Estimates, from a fitted model

For each compound: ML-estimated static dielectric constant; ML-estimated thermal conductivity [W/m·K]
Co<sub>2</sub>BaO<sub>4</sub>: 13 3.88
tetragonal LiTaZnO<sub>4</sub> (P4<sub>3</sub>22, No. 95): 14 2.63
Ca<sub>4</sub>LuO<sub>8</sub>: 13 2.35
CsPO<sub>2</sub>: 6.8 1.53
Al0.77In0.23N (P63mc): 10 20.9
MgP<sub>2</sub>O<sub>6</sub> (magnesium metaphosphate): 5.6 5.5
Rb3SbO3 (P213): 7.6 0.89
Ba<sub>2</sub>Si<sub>2</sub>PdO<sub>7</sub>: 8 3.28
LiClO<sub>3</sub> (lithium chlorate): 5.7 1.71
GeNi2O19P6: 5.6 3.70
rhombohedral Sc<sub>3</sub>RhO<sub>6</sub> (R-3, No. 148): 14 6.2
Ca3MoO6: 18 2.91
Al<sub>0.87</sub>Tl<sub>0.13</sub>N: 11 11.8
Na<sub>2</sub>Mg<sub>3</sub>P<sub>4</sub>O<sub>14</sub>: 7.3 2.58
Ca<sub>3</sub>WS<sub>6</sub>: 12 1.63
ZrBr<sub>3</sub>Cl<sub>0.1</sub>: 8 1.06
CdSnSb<sub>2</sub>: 17 3.41
Ba3O4: 20 1.31
BaTi(GeO3)3: 12 2.05
rhombohedral NaTi<sub>2</sub>VO<sub>6</sub> (R3c, No. 161): 41 3.24
Na<sub>3</sub>MoBrO<sub>4</sub>: 6.0 1.65
Li<sub>0.04</sub>K<sub>0.96</sub>BrO<sub>3</sub>: 6.8 1.08
TaCoSe<sub>2</sub>: 23 3.26
Mg<sub>2</sub>Si<sub>0.5</sub>Ge<sub>0.5</sub>: 21 4.09
orthorhombic Cd<sub>2</sub>PbSe<sub>4</sub> (Pbam, No. 55): 22 0.70
Ba2LaPO6 (C2/m): 18 1.87
MnNb2ZrO8: 26 1.72
Ba6Sn2Bi3B3O11: 15 1.30
CsBe<sub>4</sub>B<sub>3</sub>O<sub>9</sub>: 5.4 4.73
Mg<sub>2</sub>Zr<sub>3</sub>Bi<sub>4</sub>Se<sub>14</sub>: 53 0.75
Sr<sub>5</sub>Ta<sub>3.6</sub>Nb<sub>0.4</sub>O<sub>15</sub>: 34 1.56
Zn7S4O19: 7.8 2.35